# Properties predicted by machine learning for known or invented materials (not first-principles results)

Ta2InBiO8 (#2) by ML-r2SCAN (remark: without LO-TO splitting) -> maximum zone-center phonon frequency (no LO-TO splitting) 863 cm-1
Ba3MnTe2O9 (P42/mnm) by ML-r²SCAN+U (remark: without LO-TO splitting) -> maximum zone-center phonon frequency (no LO-TO splitting) 716 cm-1
CuIn4ZrCs8S12 (#1) by ML-r2SCAN (remark: without LO-TO splitting) -> maximum zone-center phonon frequency (no LO-TO splitting) 377 cm-1
Ti3Mn2S8 (#12) by ML-r2SCAN (remark: without LO-TO splitting) -> maximum zone-center phonon frequency (no LO-TO splitting) 373 cm-1
AlCdSbTe (#29) by ML-r2SCAN (remark: without LO-TO splitting) -> maximum zone-center phonon frequency (no LO-TO splitting) 316 cm-1
BiSrTlTeO6 (#216) by ML-r2SCAN (remark: without LO-TO splitting) -> maximum zone-center phonon frequency (no LO-TO splitting) 716 cm-1
TiSnO3 (#87) by ML-r²SCANh (remark: without LO-TO splitting) -> maximum zone-center phonon frequency (no LO-TO splitting) 815 cm-1
PdAs2 (palladium diarsenide) (#14) by ML-r2SCAN (remark: without LO-TO splitting) -> maximum zone-center phonon frequency (no LO-TO splitting) 271 cm-1